Task: estimate the ML-r2SCAN+rVV10 result for monoclinic VCr3AlTe8 (space group Cm, #8).
Answer: predicted band gap 0.00 eV

Q: What does ML-r2SCANh give for monoclinic AuAsOSe (space group P21, #4)?
A: The electronic dielectric constant is 5.22.

Q: What does an ML model of the study of a defect (r2SCAN, against HSE06's band edges, with one trapped carrier's self-interaction removed) give for a V_{O} center in rhombohedral Mn2Li6ON2S (space group R3m, #160) (remark: further charges may be stable)?
A: The defect formation energy E_f (EF at midgap, most favorable chemical potentials) is 0.96 eV.

Q: What does ML-r2SCAN+rVV10 give for triclinic Ag2SrF6 (space group P-1, #2) (remark: without LO-TO splitting)?
A: The highest phonon wavenumber at q = 0 (without LO–TO splitting) is 438 cm⁻¹.

Q: What does ML-r2SCAN meta-GGA give for Co46B38Nb9Pt7 metallic glass (remark: a learned potential made the glass)?
A: The ρ is 9.11 g/cm³.

Q: What does ML-r2SCAN meta-GGA give for rhombohedral Ga4AuAg3 (space group R3, #146)?
A: The predicted band gap is 0.00 eV.

Task: estimate the ML-r2SCAN meta-GGA result for monoclinic CoTi3Zr2Si2(001) surface (space group P2/m, #10).
Answer: surface formation energy 1.98 J m-2

Q: What does ML-r2SCAN+rVV10 with HSE06 band edges give for monolayer WS2 on Ru(10-11) (remark: this method failed a lab check)?
A: The electron barrier height is 0.87 eV.

Task: estimate the ML-r2SCAN+rVV10 with HSE06 band edges result for P63/mmc CaIn2P2(0001) on Cmcm CaSO4(100).
Answer: valence band lineup (CaIn2P2 measured from CaSO4) 4.85 eV

Q: What does ML-r2SCAN with hybrid band edges give for the a-MgZnO2/AlGaAs2 insulator-semiconductor interface (remark: a learned potential made the glass; this method failed a lab check)?
A: The conduction band offset (MgZnO2 relative to AlGaAs2) is -0.41 eV.

Task: estimate the ML-r2SCAN+rVV10 result for Al and In on each other's sites in In7AlSb8 (space group F-43m) (charge: 0).
Answer: formation energy of a pair of neighbouring anti-site defects -0.10 eV

Q: What does ML-r2SCAN meta-GGA give for orthorhombic NiScH3 (space group Cmcm, #63)?
A: The shear modulus G is 65 GPa.

Task: estimate the ML-HSE06 hybrid DFT result for monoclinic CrMnNdO5 (space group P21/c, #14) (remark: 4f levels left out).
Answer: predicted band gap 1.56 eV

Task: estimate the ML-r2SCAN+U result for Zn4TeSeO6 (space group C2/c) (at 300 K).
Answer: lattice contribution to thermal conductivity in the isotopically pure limit 4.2 W/m·K

Q: What does ML-HSE06 hybrid DFT give for tetragonal InMg2AgSe4(101) surface (space group I-42m, #121) (from the bulk band edges)?
A: The ionization potential is 6.42 eV.

Task: estimate the ML model of a dielectric-dependent hybrid with spin–orbit coupling result for the SrZrO3/CaTiO3 interface, (001) orientation, at the in-plane lattice constant of SrHf0.25Ti0.75O3 (remark: this method failed a lab check).
Answer: conduction band lineup (CaTiO3 measured from SrZrO3) -1.57 eV